Predictions of a model fitted to DFT (not first-principles results)

Calculations on Cu₃Li₃P₂S₆O₂ (No. 5) with an ML model of a calculation of effective masses (r2SCAN on HSE06's structure, without spin-orbit coupling) yield a direction-averaged hole mass of 1.50 m_e.
Calculations on the (21-31) surface of Ba3Mg2Mn5AsN20 (P-3) with ML-DFT (r2SCAN) yield a surface energy σ of 0.64 J m-2.
Calculations on Ni₃Ta (No. 11) with ML-DFT (r2SCAN) yield a Drude plasma energy ħΩ_p of 3.10 eV.
Calculations on SnAl₂InAu₂ (No. 36) with ML-DFT (r2SCAN) yield a Drude plasma energy ħΩ_p of 5.20 eV.
With ML-DFT (r2SCAN), we obtain for amorphous Hf₀.₈₇La₀.₁₃O₁.₄₃₁N₀.₃₃₆ (remark: a learned potential made the glass) a static relative permittivity ε_r of 22.1.
Calculations on an In₀.₁₂₅Al₀.₃₇₅Ga₀.₅As₀.₁₂₅Sb₀.₈₇₅/Hg₀.₃₁₂₅Cd₀.₆₈₇₅S₀.₃₁₂₅Se₀.₆₈₇₅ heterostructure, strained to InAs (001) with ML-HSE06+SOC (remark: this method failed a lab check) yield a VBM of In₀.₁₂₅Al₀.₃₇₅Ga₀.₅As₀.₁₂₅Sb₀.₈₇₅ relative to Hg₀.₃₁₂₅Cd₀.₆₈₇₅S₀.₃₁₂₅Se₀.₆₈₇₅ of 1.08 eV.
Calculations on Pt₃Ir₂Mo₂Ag (No. 12) with ML-r2SCAN, from the Fermi surface yield an average Drude plasma frequency of 4.28 eV.
Calculations on W (110) on top of B-terminated AlB₂ (101̄4) with ML-r2SCAN+rVV10 (remark: this method failed a lab check) yield a work of separation of 4.27 J m-2.
Calculations on Pt₄Ag₁₅Co₅Mn₁₂ (No. 67) with ML-DFT (r2SCAN) yield a Drude plasma energy ħΩ_p of 3.52 eV.
With ML-DFT (r2SCAN), we obtain for Ag₂TeS (No. 4) an E_form of -0.05 eV per atom.
With ML-RPBE, we obtain for the (001) facet of Zn₈Ni₂₆N₉ (No. 38) an adsorption energy of COOH calculated with the RPBE functional of -0.41 eV.
Calculations on C11H8N3SnSe4 (P-1) with ML-r2SCAN+rVV10 yield an electron effective mass m* of 4.0 m_e.
With ML-r2SCAN+rVV10 with HSE06 band edges, we obtain for monolayer antimonene on IrO2(110) (remark: this method failed a lab check) a Schottky barrier height for electrons of 0.81 eV.
With ML-DFT (r2SCAN), we obtain for a neutral Se vacancy (VSe) in IrPb₂Se₆ (No. 58) (μ_Se at the Se-rich limit) an E_f of 0.57 eV.
Calculations on UPO₄Cl (No. 63) with ML-r2SCAN+U yield an incompressibility of 99 GPa.
With ML-hybrid DFT (HSE06), we obtain for Na₃LaC₃O₉ (No. 129) an ion-clamped dielectric constant of 2.51.